Estimated by a model fitted to DFT

Calculations on a vanadium interstitial defect complexed with substitutional Sn in diamond cubic elemental silicon (space group #227) with ML-predicted HSE06 yield a pair binding energy (isolated defects minus complex) for Sn_Si^{0} + vanadium_i^{2+} ⇌ (Sn_Si–vanadium_i)^{2+} of 0.13 eV.

With ML-predicted HSE06, we obtain for Lu on Ga's site next to interstitial Ga in wurtzite GaN (space group P63mc) a charge-neutral pair binding energy of 0.39 eV.

Calculations on the nearest-neighbour pair of a single Cu interstitial and Sc at a site normally held by C in 4H-SiC with ML-estimated HSE06 yield a binding energy (positive if they attract) (Sc_C(-1) + Cu_i(+1) → Sc_C–Cu_i(0)) of 1.24 eV.

Calculations on Sn on Al's site next to interstitial Cu in sapphire (Al2O3) with surrogate HSE06 yield a binding energy of the +4 complex of -1.39 eV.

With ML-HSE06, we obtain for substitutional Al on the Ga sublattice next to Ca in place of one Ga atom in zinc-blende GaAs a binding energy (positive if they attract) (Al_Ga(0) + Ca_Ga(-1) → Al_Ga–Ca_Ga(-1)) of 0.01 eV.

Calculations on Al on the Hf site next to an I atom occupying an O site in Hf0.5Zr0.5O2 in hafnia's polar orthorhombic form, with Hf and Zr in alternate (001) planes with ML-estimated HSE06 yield a defect-pair binding energy for Al_Hf(+1) + I_O(+3) → Al_Hf–I_O(+4) of 2.94 eV.

Calculations on the first-neighbour pair formed by the Sn_Zr substitutional defect and the Ca_Zr substitutional defect in monoclinic ZrO2 with ML-estimated HSE06 yield a binding energy (positive if they attract) (Ca_Zr(-2) + Sn_Zr(0) → Ca_Zr–Sn_Zr(-2)) of 0.16 eV.

Calculations on the Ag-on-Zn substitution paired with substitutional B on the Zn site at nearest-neighbour distance in wurtzite ZnO with ML-HSE06 yield a pair binding energy (Ag_Zn(0) + B_Zn(+1) → Ag_Zn–B_Zn(+1)) of 0.49 eV.

Calculations on P in place of one Ge atom next to interstitial C in SiGe, ordered as zinc blende (the real alloy is random) with surrogate HSE06 yield a binding energy for P_Ge(+1) + C_i(0) → P_Ge–C_i(+1) of 0.51 eV.

With surrogate HSE06, we obtain for W on Al's site next to interstitial C in 2H-AlN a charge-conserving binding energy for W_Al(+3) + C_i(+2) → W_Al–C_i(+5) of -2.72 eV.

Calculations on a F atom at an interstitial site next to a K interstitial in monoclinic HfO2 with ML-predicted HSE06 yield a charge-neutral pair binding energy of 4.96 eV.

With estimated HSE06, we obtain for substitutional Se on the N sublattice next to a K interstitial in beta-Si3N4 (space group P63/m) a binding energy in the neutral charge state of 2.54 eV.

With ML-HSE06, we obtain for a nearest-neighbor pair of Si replacing a Ga atom and Sb replacing an In atom in crystalline InGaZnO4, with Ga and Zn ordered in rows a E_B (neutral) of -0.56 eV.

With ML-HSE06, we obtain for La at a site normally held by Ge immediately neighbouring a vacancy left by a missing O atom in rutile GeO2 a binding energy for La_Ge(-1) + v_O(+2) → La_Ge–v_O(+1) of 2.12 eV.

Calculations on Pd on C's site next to a vacancy of C in diamond with surrogate HSE06 yield a binding energy evaluated at mid-gap of 9.07 eV.

Calculations on the La_Ga-Mo_Ga pair in monoclinic Ga2O3 with estimated HSE06 yield a neutral-state association energy of 0.09 eV.

With estimated HSE06, we obtain for a V_O vacancy next to a H_i interstitial in Si2N2O (space group Cmc21) a stabilization energy of the pair in v_O(0) + H_i(0) → v_O–H_i(0) of 1.76 eV.

Calculations on a complex of gallium substituting for silicon and a N_i interstitial in alpha-quartz SiO2 with ML-HSE06 yield a binding energy (positive if they attract) (between neutral defects) of 3.05 eV.

Calculations on Li on In's site next to O on P's site in zinc-blende InP with surrogate HSE06 yield a binding energy of the pair in charge state 0 of 1.17 eV.

Calculations on a complex of one N atom in an interstitial position and Cd substituting for Ga at nearest-neighbour separation in zinc-blende GaP (space group F-43m) with ML-predicted HSE06 yield a binding energy (positive if they attract) (Cd_Ga(-1) + N_i(-1) → Cd_Ga–N_i(-2)) of -0.4 eV.

With ML-HSE06, we obtain for a H_i interstitial beside Si in place of one Ti atom in rutile (TiO2) a complex binding energy with E_F at mid-gap of 0.17 eV.

With ML-estimated HSE06, we obtain for Nb on W's site next to Re on W's site in bulk 2H-WSe2 an energy released by the reaction Nb_W(-1) + Re_W(+1) → Nb_W–Re_W(0) of 0.36 eV.

With ML-HSE06, we obtain for an extra, interstitial chlorine atom beside indium in place of one tin atom in rutile SnO2 a Fermi-level-dependent binding energy at mid-gap of 0.76 eV.

With surrogate HSE06, we obtain for Se replacing a Ge atom next to an extra, interstitial F atom in germanium a defect-pair binding energy for Se_Ge(+2) + F_i(-1) → Se_Ge–F_i(+1) of 0.86 eV.